# Output of a DFT surrogate for materials that may not exist

When DyNiSb(110) (F-43m) covered by cadmium chloride (0001) (R-3m) is calculated with ML-r²SCAN+rVV10, the interface dipole potential step ΔV is 0.41 eV.
When barium peroxide (110) (I4/mmm) covered by silica(100) (I-42d), fit 2 is calculated with ML-r²SCAN+rVV10, the interface dipole potential step ΔV is 3.88 eV.
When P63/mmc InSe(0001) on F-43m InSb(100), fit 2 is calculated with ML-r²SCAN+rVV10, the interface dipole potential step ΔV is 0.05 eV.
When silver tetrafluoroaurate (100) (I4/mcm) covered by sodium magnesium fluoride (101) (Pnma) is calculated with ML-r²SCAN+rVV10, the interface dipole potential step ΔV is -0.05 eV.
We ran ML-r²SCAN+rVV10 on Pmn21 Ag3AsS4(010) on Fm-3m YN(100) and found that its interface dipole potential step ΔV is 1.56 eV.
When gallium oxide (0001) (R-3c) covered by KNdS2(10-14) (R-3m) is calculated with ML-r²SCAN+rVV10, the interface dipole potential step ΔV is -0.59 eV.
When P4/nmm BaZrN2(001) on Fm-3m HfO2(110) is calculated with ML-r²SCAN+rVV10, the interface dipole potential step ΔV is -2.37 eV.
We ran ML-r²SCAN+rVV10 on molybdenum disulfide (0001) (P6_3/mmc) covered by zirconium diboride (0001) (P6/mmm) and found that its interface dipole potential step ΔV is -0.46 eV.
When InGaN2(100) (Pmc2_1) [wurtzite (11-20)] covered by zinc oxide (11-20) (P6_3mc), fit 3 is calculated with ML-r²SCAN+rVV10, the interface dipole potential step ΔV is 0.10 eV.
We ran ML-r²SCAN+rVV10 on copper indium sulfide (101) (I-42d) covered by copper monotelluride (001) (Pmmn) and found that its interface dipole potential step ΔV is -0.44 eV.
We ran ML-r²SCAN+rVV10 on sodium selenide (111) (Fm-3m) covered by InGaO3(11-20) (P6_3/mmc) and found that its interface dipole potential step ΔV is 1.38 eV.
When potassium oxide (111) (Fm-3m) covered by tin monoxide (001) (P4/nmm), fit 2 is calculated with ML-r²SCAN+rVV10, the interface dipole potential step ΔV is 1.88 eV.
When zirconium diselenide (0001) (P-3m1) covered by Hf3Al3C5(0001) (P6_3/mmc) is calculated with ML-r²SCAN+rVV10, the interface dipole potential step ΔV is -2.26 eV.
When zinc sulfide (110) (F-43m) covered by Te3SeO8(001) (P-1), fit 3 is calculated with ML-r²SCAN+rVV10, the interface dipole potential step ΔV is -0.97 eV.
When silver gallium sulfide (101) (I-42d) covered by zinc selenide (100) (F-43m) is calculated with ML-r²SCAN+rVV10, the interface dipole potential step ΔV is 0.07 eV.
When Pnma LaCrO3(110) on Fm-3m LiCl(100) is calculated with ML-r²SCAN+rVV10, the interface dipole potential step ΔV is -0.75 eV.
When YCuS2(001) (Pnma) covered by nickel antimonide (0001) (P6_3/mmc) is calculated with ML-r²SCAN+rVV10, the interface dipole potential step ΔV is 0.06 eV.
When 4H silicon carbide (11-20) covered by tantalum(110) (Im-3m) is calculated with ML-r²SCAN+rVV10, the interface dipole potential step ΔV is 0.25 eV.
When lithium bromide (110) (Fm-3m) covered by germanium difluoride (011) (P2_12_12_1) is calculated with ML-r²SCAN+rVV10, the interface dipole potential step ΔV is -0.42 eV.
We ran ML-r²SCAN+rVV10 on PbTi3O7(001) (P2_1/m) covered by aluminum(110) (Fm-3m) and found that its interface dipole potential step ΔV is 0.19 eV.
We ran ML-r²SCAN+rVV10 on P3121 Se(10-10) on R-3 La4Ti3O12(0001) and found that its interface dipole potential step ΔV is 0.47 eV.
We ran ML-r²SCAN+rVV10 on P4/nmm BiOI(001) on P-3m1 CaMg2Bi2(0001) and found that its interface dipole potential step ΔV is 0.20 eV.
We ran ML-r²SCAN+rVV10 on zinc telluride (10-10) (P6_3mc) covered by BaPdS2(110) (Cmcm) and found that its interface dipole potential step ΔV is -1.58 eV.
When P42/mnm TiO2(101) on P63/mmc BaAgSb(0001) is calculated with ML-r²SCAN+rVV10, the interface dipole potential step ΔV is 2.83 eV.
We ran ML-r²SCAN+rVV10 on manganese sulfide (100) (Fm-3m) covered by magnesium scandium sulfide (100) (Fd-3m) and found that its interface dipole potential step ΔV is 0.95 eV.
We ran ML-r²SCAN+rVV10 on boron arsenate (100) (I-4) covered by ZrPtGe(001) (Pnma) and found that its interface dipole potential step ΔV is -1.66 eV.
When barium orthoplumbate (001) (I4/mmm) covered by vanadium aluminum carbide (0001) (P6_3/mmc) is calculated with ML-r²SCAN+rVV10, the interface dipole potential step ΔV is 2.65 eV.
We ran ML-r²SCAN+rVV10 on BaMg2P2(0001) (P-3m1) covered by LiC(101) (Immm) and found that its interface dipole potential step ΔV is -0.89 eV.
When Pbcn BiVO4(010) on F-43m CdS(110) is calculated with ML-r²SCAN+rVV10, the interface dipole potential step ΔV is 0.00 eV.
We ran ML-r²SCAN+rVV10 on silver indium selenide (110) (I-42d) covered by barium metasilicate (001) (P2_12_12_1) and found that its interface dipole potential step ΔV is -1.82 eV.
When R-3m Sb(0001) on I-4 Cu2ZnSnS4(001), fit 3 is calculated with ML-r²SCAN+rVV10, the interface dipole potential step ΔV is -0.48 eV.
We ran ML-r²SCAN+rVV10 on MgB9N(0001) (R-3m) covered by potassium aurate (001) (Pmmm) and found that its interface dipole potential step ΔV is -2.01 eV.